According to ML-r²SCAN+rVV10, 2L-ZrSiTe4 (remark: this method failed a lab check) has a work of separation of 0.338 J/m².

According to ML-r²SCAN+rVV10 with HSE06 band edges, monolayer PtSe2 on PtTe (remark: this method failed a lab check) has an n-SBH of 0.84 eV.

At the ML-HSE06 level, orthorhombic RhPtGe2 (space group Pmc21, No. 26) shows an estimated band gap E_g of 0.00 eV.

At the ML-r2SCAN level, tetragonal HfMn4Nb3V4Pd4 (space group P4mm, No. 99) shows a plasma energy ħω_p of 2.97 eV.

According to ML-HSE06 on a learned potential's paths, Al vacancy hopping in rhombohedral LiSrCaAlSbSe2 (space group R-3m, No. 166) (ion charge: 1, path: the easiest) has a migration energy of 1.38 eV.

At the ML-HSE06+SOC level, the InP/In0.125Ga0.875As heterojunction (substrate: In0.625Al0.375As(001)) (remark: this method failed a lab check) shows a ΔE_c (In0.125Ga0.875As relative to InP) of -0.23 eV.

According to an ML model of a dielectric-dependent hybrid+SOC, the BiScO3/K0.5Ag0.5Nb0.75Sb0.25O3 heterojunction (substrate: SrTiO3(001)) (remark: this method failed a lab check) has a ΔE_v (BiScO3 relative to K0.5Ag0.5Nb0.75Sb0.25O3) of 0.73 eV.

At the ML-r²SCAN+rVV10 with HSE06 band edges level, Rb2Se(111) with a Bi2MgO6(101) overlayer shows a ΔE_v (Bi2MgO6 relative to Rb2Se) of -1.14 eV.

At the ML-r2SCAN level, a (010) slab of monoclinic SrCaAlTaO6 (space group P2/c, No. 13) shows a surface formation energy of 1.45 J/m².

According to an ML model of the study of a defect (r²SCAN, against HSE06's band edges), a H_i center in orthorhombic RbSbSn (space group Imm2, No. 44) (remark: further charges may be stable) has an energy of formation of the defect with the Fermi energy at the gap centre, in the growth limit that favours it of 1.38 eV.

At the ML-r²SCAN+rVV10 level, Tl4AsP3Se12S4 (space group P1) (at 300 K) shows a lattice thermal conductivity κ_pure of isotopically pure material of 0.262 W m-1 K-1.

At the ML-r²SCAN+rVV10 level, As2Te3(001)/BiOCl(001) (remark: this method failed a lab check) shows a work of separation of 0.23 J/m².

At the ML-r2SCAN level, Al3Sc (space group Cmcm) shows a mean linear CTE at 300 K of 12.6 10⁻⁶/K.

According to ML-RPBE, a (101) slab of tetragonal Cu9Ga2Ge (space group P4/mmm, No. 123) has a DFT (RPBE) adsorption energy for H* of -0.12 eV.

At the ML-HSE06 level, a (11-1) slab of monoclinic S (space group C2/c, No. 15) (from the bulk band edges) shows an ionization potential of 6.22 eV.

At the ML-r2SCAN level, the (01-12) surface of Ti4Co7Ge (space group P-3m1) shows a vacuum work function of 4.18 eV.

At the ML-r2SCAN level, NaLa(CN2)2 (space group Pbcn) shows a formation energy of -0.84 eV atom⁻¹.

According to ML-r2SCAN, orthorhombic Ca6Ta3Co3Si8 (space group Cmcm, No. 63) has a shear elastic modulus of 53 GPa.

At the ML-r²SCAN+rVV10 level, P4/mbm Nb3B2(110) on P63/mmc Ru(0001) (remark: this method failed a lab check) shows a work of separation of 5.47 J/m².

At the ML-r²SCAN with HSE06 band edges level, TaPt3 on β-Ga2O3(001) (remark: this method failed a lab check) shows an n-SBH of 0.49 eV.

According to ML-r2SCAN, cubic Rh3In3Ge4 (space group Im-3m, No. 229) has an estimated band gap E_g of 0.00 eV.

At the ML-r2SCAN level, glassy silicon strontium oxynitride (Sr/(Si+Sr) = 0.45, N/(N+O) = 0.35) (remark: a learned potential made the glass) shows an estimated electronic gap counting tail states of 2.98 eV.

According to ML-r2SCAN, rhombohedral Li3AgZn (space group R3m, No. 160) has an estimated band gap E_g of 0.00 eV.

At the ML-r²SCAN and r²SCAN+rVV10 level, tetragonal Mg2HgZn2S5 (space group I-4m2, No. 119) shows a static k value of 9.2.

According to ML-HSE06, monoclinic CoPd2Np2S2 (space group C2/m, No. 12) has an estimated band gap E_g of 0.00 eV.

At the ML-HSE06+SOC level, the In0.6875Ga0.3125As/Zn0.875Cd0.125S0.0625Se0.9375 heterojunction (substrate: In0.25Ga0.75As(001)) (remark: this method failed a lab check) shows a ΔE_v (In0.6875Ga0.3125As relative to Zn0.875Cd0.125S0.0625Se0.9375) of 1.00 eV.

According to ML-r²SCAN with HSE06 band edges, HfSi on AlN(000-1) (remark: this method failed a lab check) has an n-SBH of 2.23 eV.

According to ML-r2SCAN, a-SiO2/(Eu,Ce)O_x/a-HfO2 (interlayer with Eu:Ce = 50:50 and 10.9×10¹⁴ cations cm⁻²) (remark: a learned potential made the glass; this method failed a lab check; the HfO2 is largely crystalline) has a threshold-voltage change (ΔV_TH) of -0.457 V.

At the ML-r²SCAN+U level, tetragonal BaCaMn2F8 (space group P42/ncm, No. 138) shows a formation energy of -3.56 eV atom⁻¹.

At the ML-r2SCAN level, rhombohedral Ba2LuBiN6 (space group R-3, No. 148) shows a high-frequency dielectric constant of 9.5.

According to ML-r2SCAN, a neutral Y vacancy in YSbS3 (space group Pnma) (Y-rich) has a ΔE_f of 8.15 eV.

At the ML-r2SCAN level, a V_N× center in tetragonal YZr4N4 (space group I4/m, No. 87) (N-rich limit) shows a ΔE_f of 4.04 eV.